Learned estimates of DFT results for real and hypothetical materials

ML-r²SCAN+rVV10 predicts that the neutral S vacancy in orthorhombic SnHfS3 (Pnma) (S-rich chemical potentials) has a formation energy of 2.97 eV.
ML-DFT-r2SCAN predicts that orthorhombic In2NaF7 (Cmmm) has an electron effective mass of 0.51 m_e.
ML-DFT-r2SCAN predicts that tetragonal Pt6CoTi (P4/mmm) has an estimated band gap of 0.00 eV.
an ML model of the study of adsorption in HSE06+D4 (starting from r²SCAN's structures) gives hexagonal Zn2Pd3Y(10-11) surface (P6/mmm) an adsorption energy of N by HSE06+D4 of -0.34 eV.
an ML model of a learned potential gives non-crystalline Te46Se40Ga7Si7 a density of 4.81 g/cm³.
ML-DFT-HSE06 predicts that monoclinic Al2BeSe2S2(100) surface (C2) (from the bulk band edges) has an ionization potential of 7.57 eV.
ML-DFT-r2SCAN predicts that tetragonal YLaSb2O8 (I-4) has a shear modulus of 39.7 GPa.
ML-DFT-HSE06 gives non-crystalline Si0.88Ta0.06Ti0.06O1.85N0.12 (remark: a learned potential made the glass) an estimated gap with tail states of 4.13 eV.
ML-HSE06+SOC predicts that the junction between AlGaSb (18.75% Al) and InAsP (62.5% P), pseudomorphic on InP(001) (remark: this method failed a lab check) has a hole barrier from the first layer into the second of 0.97 eV.
ML-r²SCAN+rVV10 with HSE06 band edges gives Pt3Sn(111) on BaO(001) (rock salt structure) an electron barrier of 1.70 eV.
ML-r²SCAN+rVV10 with HSE06 band edges gives Ca-site Ho in trigonal Zn2CaSb2 (P-3m1) (under the most favorable growth conditions for the defect) (remark: further charges may be stable) a formation energy with Fermi level in mid gap of 0.62 eV.
ML-DFT-r2SCAN gives an amorphous SiO2/HfO2 stack with an oxide layer whose cations are 75% sodium and 25% tantalum (remark: a learned potential made the glass; this method failed a lab check; the HfO2 is largely crystalline) a threshold shift of -1.332 V.
ML-r²SCAN+rVV10 with HSE06 band edges gives I-42m Cu2HgGeS4(001) on Fm-3m Rb2O(110) a valence offset (film less substrate) of -0.19 eV.
ML-HSE06+SOC gives the junction between In0.4375Al0.0625Ga0.5As and AlAsSb (81.25% Sb), pseudomorphic on GaAs(001) (remark: this method failed a lab check) a hole barrier from the first layer into the second of -0.45 eV.
ML-DFT-r2SCAN predicts that trigonal Tc2GaLiSrSb4 (P3m1) has a shear modulus of 36.0 GPa.
ML-DFT-r2SCAN predicts that Ag3BiTb2S6 (P-1) has a bulk modulus of 64 GPa.
an ML model of a dielectric-dependent hybrid+SOC gives the junction between Sr0.5Ca0.5Hf0.5Sn0.5O3 and LaAl0.25Sc0.75O3, pseudomorphic on KNbO3(001) (remark: this method failed a lab check) a hole barrier from the first layer into the second of -0.78 eV.
ML-DFT-r2SCAN predicts that a dilute Si dopant in cubic Rh (Im-3m) has a heat of solution from its element of -1.67 eV.
ML-DFT-r2SCAN predicts that amorphous B52Zr48 oxynitride with 64% N (remark: a learned potential made the glass) has a static dielectric constant of 17.7.
ML-DFT-r2SCAN predicts that trigonal W3Na2O9 (P-3m1) has an estimated band gap of 0.00 eV.
ML-DFT-r2SCAN predicts that monoclinic TaTi4N6 (C2/m) has a shear modulus of 180 GPa.
ML-DD-r²SCANH with spin-orbit coupling predicts that tetragonal Pt2SeO (P-4m2) has an estimated band gap of 0.80 eV.
ML-r²SCAN+rVV10 with HSE06 band edges predicts that Cmcm ZrSi2(001) on I4/mcm AgAuF4(110) (remark: this method failed a lab check) has an electron barrier of 0.89 eV.
ML-r²SCAN+rVV10 gives rhombohedral NbPdTe2 (R-3) a plasma frequency of 2.04 eV.